Estimates, from a fitted model

ML-estimated melting temperature T_m [K]
TlFeBr$_3$ = 750
K$_8$CeO$_6$ = 1200
NaZrSeN = 1700
Tl6Sn4Sb6PbS21 = 810
YbEuO$_3$ = 2400
K0.71Cs0.29Cl = 960
CsCuI$_3$ = 710
BaTlBiS$_4$ = 990